Surrogate-model predictions

| Compound | Theory | Remark | Work of separation [J/m^2] |
|---|---|---|---|
| tetragonal Nb5Si3 (100)/fcc Pt (100) | surrogate r²SCAN+rVV10 | - | 5.67 |
| Fm-3m InTe(111) on P2/c GdTaO4(010) | surrogate r²SCAN+rVV10 | this method failed a lab check: work of separation | 0.41 |